| formula | space group | case | theory | remark | result |
|---|---|---|---|---|---|
| BaMoO4 | I41/a | Br on O's site | ML-DD-RSH-CAM | further charges may be stable | (0/+) CTL above the VBM 4.49 eV |
| Ti11N20 | P4/mmm | - | ML-r²SCAN | - | modulus of rigidity (G) 83 GPa |
| a-In33As5Te62 (at.%) | - | - | ML-r2SCAN+rVV10 | a learned potential made the glass | energy of formation from the elements -0.23 eV atom⁻¹ |
| La3CaSbSe4 | Cm | - | ML-r²SCAN | - | ΔEf -2.10 eV atom⁻¹ |
| a-Ga34Ag24Se42 (at.%) | - | - | ML-r2SCAN+rVV10 | a learned potential made the glass | ρ 6.05 g/cm^3 |
| 1L-InSe in contact with scandium(0001) | - | - | ML-r2SCAN+rVV10 | - | work of separation without relaxation 5.61 J m⁻² |
| Nb3LaO9 | C2/m | - | ML-HSE | without LO-TO splitting | ω_max(Γ) 949 cm^-1 |
| a-Ga4Si14Sb24Se58 (at.%) | - | - | an ML model of a learned potential | - | ρ 4.36 g/cm^3 |
| Re3Hf electrode on a-SiO2 | - | - | ML-r²SCAN | a learned potential made the glass; this method failed a lab check | Φm,eff 3.94 eV |
| P-3m1 CaMg2Bi2(10-11) on R-3m KPrTe2(10-14) | - | - | ML-r2SCAN+rVV10 with HSE06 band edges | 4f levels left out | valence band lineup (CaMg2Bi2 measured from KPrTe2) 1.43 eV |
| ScCuSrSe2S | Cmcm | magnesium-on-scandium substitution (Mg_Sc) | ML-HSE | further charges may be stable | (-/0) CTL above the VBM 0.00 eV |
| Zn2SiRuRh3 | Pmmn | - | ML-HSE | - | predicted E_gap 0.00 eV |
| TiRb2TeSe2 | Cmcm | - | ML-r²SCAN | - | r2SCAN high-frequency relative permittivity 5.68 |
| amorphous Si77Sc16Mg7 oxynitride with 23% N | - | - | an ML model of a learned potential | - | ρ 2.69 g/cm^3 |
| Sc6OF | R-3 | (10-11) surface | ML-r²SCAN | - | surface formation energy 1.19 J m⁻² |
| amorphous Fe56Co19Ni7B18 alloy (at.%) | - | - | ML-r²SCAN | a learned potential made the glass | ρ 7.69 g/cm^3 |
| WCrNdO6 | P-31c | - | ML-r2SCAN+U | - | hole effective mass mh* 6.3 m0 |
| Ru5AuNb2B2 | P4/mbm | - | ML-r²SCAN | - | ωp 3.32 eV |
| LaSbTe | Pnma | (100) surface | ML-r2SCAN+rVV10 | - | IP 4.21 eV |
| ZrTaP3O12 | R3c | - | ML-r²SCAN | - | low-frequency dielectric constant 9.7 |
| InxGa1−xP (x = 0.5)/HgxZn1−xSe (x = 0.125) heterojunction, strained to Si0.4375Ge0.5625 (001) | - | - | ML-HSE06+SOC | this method failed a lab check | valence band lineup (In0.5Ga0.5P measured from Hg0.125Zn0.875Se) 0.21 eV |
| tin(100)/La-terminated lanthanum oxyorthosilicate (010) | - | - | ML-r2SCAN+rVV10 with HSE06 band edges | - | electron Schottky barrier 2.42 eV |
| C10H13ClN3O3P | P-1 | silicon-on-chlorine substitution (Si_Cl) | ML-HSE | further charges may be stable | (0/+) CTL above the VBM 1.91 eV |
| Am2O5 | C2/c | - | ML-r2SCAN+U | - | electron effective mass m* 3.4 m0 |
| Nb4SrK3O12 | P4_2mc | (211) surface | ML-r²SCAN | - | surface formation energy 1.09 J m⁻² |
| hafnium | P6_3/mmc | dilute Mn solute | ML-r²SCAN | - | ΔH_sol (elemental solute reference) 0.42 eV |
| a-In32Ge13Se55 (at.%) | - | - | ML-r2SCAN+rVV10 | a learned potential made the glass | elastic modulus (E) 33.3 GPa |
| β-Al0.75Ga1.25O3/β-In0.25Ga1.75O3 on β-Al0.75In0.5Ga0.75O3(−201) | - | - | an ML model of a dielectric-dependent hybrid+SOC | this method failed a lab check | conduction band lineup (β-In0.25Ga1.75O3 measured from β-Al0.75Ga1.25O3) -0.52 eV |
| Zr3Al2Ca3S12 | Ia-3d | magnesium-on-aluminum substitution (Mg_Al) | ML-HSE | further charges may be stable | (-/0) CTL above the VBM 0.12 eV |
| In3Mg7 | P-1 | - | ML-r²SCAN | - | ωp 6.23 eV |
| Sc2S | I4/mmm | - | ML-r²SCAN | - | modulus of rigidity (G) 54 GPa |
| Ni16Mo6P7 | Fm-3m | - | ML-r²SCAN | - | electron-phonon resistivity at 300 K 98 μΩ·cm |